Estimates, from a fitted model

# ML-estimated thermal conductivity [W/m·K]; ML-estimated Debye temperature [K]; ML-estimated melting point [K]; ML-estimated bulk modulus [gigapascals]; ML-estimated maximum zone-centre phonon frequency [cm⁻¹]
CuRbOCl2 is 1.1 180 640 17.9 730
RbAg5Te3 is 0.19 140 1000 34.6 170
Hg0.32Zn0.68Se is 1.3 210 1400 60 230
BaTe0.03Se2.97 is 0.9 200 1100 34.0 240
SiAuS (space group F-43m) is 2.3 220 970 67 510
NiGeTe3 (space group R-3) is 1.8 190 920 37.6 270
Ni2PdO4 is 8.0 460 1600 169 630
SmNiAsO is 3.5 280 1700 103 440
Cu0.9Cd0.1Se is 5.1 220 990 70 230
GdScSi2O7 is 4.1 550 2000 153 1100
Ce0.9Hf0.1O2 is 7.7 440 2700 203 540
NaPrO2 is 3.1 390 2000 85 450
Li9MgZn2Sb2P3 is 2.5 390 1300 40.1 420
LiYS0.02O1.98 is 5.1 510 2100 103 620
Ba0.8Mn0.2Fe1.79Se3 is 1.5 190 1300 31.6 310
Ba3SrO4 is 1.6 310 2200 79 250
Cd0.7Mn0.3Te is 1.7 160 1200 38.1 180
Li3LaB2O6 is 2.6 510 1500 87 1300
LiY0.62Lu0.38F4 is 4.3 400 1100 84 490
AgSmTe2 is 0.9 180 1400 45.4 150
RbPCdS4 is 1.0 200 980 21.1 560
Zr3Tl4Se14 is 0.74 170 1100 29.7 270
Cs3N (space group Pmm2, #25) is 0.74 85 570 9.9 290
TmNiO is 16 340 2000 144 470
SnS0.02Se0.98 is 1.4 190 1000 33.0 190
ZrRuSn is 10 310 1900 155 240
CaHoO is 18 330 1900 72 360
CaTiCdS4 is 1.1 290 1200 51 420
CuCr1.9Sn0.1S4 is 2.2 340 1500 96 390
GeS0.3O1.7 is 7.5 360 1200 43.4 880
Ir2TeO6 is 12 360 1400 197 750
Ge0.96Ag0.04 is 16 310 750 65 270